C$_{26}$H$_{40}$O$_2$ (space group P$\bar{1}$); ML-r²SCAN+rVV10 shifted to the HSE06 gap; birefringence at a wavelength of 589 nm 0.159